Estimates, from a fitted model

# ML-estimated bulk modulus [GPa]; ML-estimated thermal conductivity [W/(m K)]
Cs-Ag compound CsAg: 8.7 1.6
Ba2InSbO6: 161 5.9
KFe2Bi2: 34.0 2.5
ZrBe2: 120 38
calcium magnesium tin nitride (Ca4MgSn2N6): 106 3.6
InH4N3: 27.9 5.9
Na10CeGa3Se9S2: 29.1 0.8
Au3ClPt: 109 29
potassium praseodymium lanthanum fluoride (KPr0.9La0.1F4): 61 2.6
orthorhombic zirconium boride (Zr5B6) [Cmmm]: 187 47
InO4P4H2: 22.1 3.0
BaRe2O8 (barium perrhenate): 29.5 1.8
thulium aluminum oxide (TmAlO3): 211 6.9
holmium strontium sulfide (Ho2SrS4): 69 2.0
Co5As3ClO12: 105 3.0
Ba(CrAs3)4: 77 2.0
tetragonal TaSbCr2O8 [P42/mnm]: 194 7.3
tantalum gallium phosphide (Ta1.46Ga0.54P): 204 10
barium samarium manganese oxide (BaSmMn2O5): 121 2.8
CaZnSbBr: 35.8 1.4
GaOs4: 333 19
AlC: 181 24
barium manganese hydride (BaMnH9): 27.2 2.2
Nd2(TeO4)3: 117 3.1